Machine-learning estimates for possibly hypothetical materials (not calculations):

With ML-r2SCAN+rVV10, we obtain for a neutral Cu-site vacancy in TlCu₄BiSbAsS₈ [P1̄, triclinic] (Cu-rich) a formation energy of 1.0 eV.
Calculations on a neutral Ta-site vacancy in Gd₂TaO₅ [R3̄, rhombohedral] (Ta-rich) with ML-r2SCAN meta-GGA yield a formation energy of 2.2 eV.
With ML-r2SCAN+U, we obtain for a neutral Cu-site vacancy in CuO₂ (copper peroxide) [Pmma, orthorhombic] (Cu-rich) a formation energy of 2.4 eV.
Calculations on a neutral O-site vacancy in FeB₈(SbO₄)₉ [C2, monoclinic] (O-rich) with ML-r2SCAN+U yield a formation energy of 2.9 eV.
Calculations on a neutral O-site vacancy in Rb₂Ba₂UO₆ [C2/m, monoclinic] (O-rich) with ML-r2SCAN meta-GGA yield a formation energy of 4.9 eV.
With ML-r2SCAN meta-GGA, we obtain for a neutral Cr vacancy in CrRh [Immm] (Cr-rich) a formation energy of 2.1 eV.
With ML-r2SCAN meta-GGA, we obtain for a neutral Ho-site vacancy in HoPdAs [P6₃/mmc, hexagonal] (Ho-rich) a formation energy of 3.4 eV.
With ML-r2SCAN meta-GGA, we obtain for a neutral As vacancy in Si8BiAs7 [F-43m] (As-rich) a formation energy of 2.4 eV.
Calculations on a neutral Nb-site vacancy in YNbO₄ (yttrium niobate) [P2/c, monoclinic] (Nb-rich) with ML-r2SCAN meta-GGA yield a formation energy of 14.3 eV.
With ML-r2SCAN meta-GGA, we obtain for a neutral As-site vacancy in Y₅As₄Te [Immm, orthorhombic] (As-rich) a formation energy of 4.2 eV.
With ML-r2SCAN meta-GGA, we obtain for a neutral Mn-site vacancy in MnRuZn₂ [I4/mmm, tetragonal] (Mn-rich) a formation energy of 1.2 eV.
With ML-r2SCAN meta-GGA, we obtain for a neutral O-site vacancy in AuIr₂O₆ [P3̄1m, trigonal] (O-rich) a formation energy of 2.6 eV.
Calculations on a neutral Y-site vacancy in Y₂Zr₃Si₄ [P4₁2₁2, tetragonal] (Y-rich) with ML-r2SCAN meta-GGA yield a formation energy of 3.8 eV.
Calculations on a neutral Ni-site vacancy in NiCu₃ [Pm3̄m, cubic] (Ni-rich) with ML-r2SCAN meta-GGA yield a formation energy of 1.1 eV.
With ML-r2SCAN meta-GGA, we obtain for a neutral Sc vacancy in Sc [P6/mmm] (Sc-rich) a formation energy of 2.0 eV.
With ML-r2SCAN meta-GGA, we obtain for a neutral Nb-site vacancy in Nb₅InSb₂ [I4/mcm, tetragonal] (Nb-rich) a formation energy of 0.9 eV.